Formula  Functional  Remark  Predicted Tauc bandgap E$_g$ [eV]
a-(La$_2$O$_3$)$_{0.575}$(SiO$_2$)$_{0.425}$  ML-r2SCAN with HSE06's shift  a learned potential made the glass; this method failed a lab check  5.51
amorphous La63Nb23Ta14 oxide  ML-r2SCAN with HSE06's shift  a learned potential made the glass; this method failed a lab check  4.75
a-(SiO$_2$)$_{0.817}$(B$_2$O$_3$)$_{0.148}$(Li$_2$O)$_{0.036}$  ML-r2SCAN with HSE06's shift  a learned potential made the glass; this method failed a lab check  7.96
amorphous Ge6P4Te90  ML-r2SCAN with HSE06's shift  a learned potential made the glass; this method failed a lab check  0.50